Machine-learning estimates, not calculations

With surrogate r2SCAN+rVV10, we obtain for trigonal CaMg<sub>2</sub>Bi<sub>2</sub> (0001) deposited on wurtzite-derived Mg<sub>2</sub>PN<sub>3</sub> (100) a work of separation of 0.9 J/m².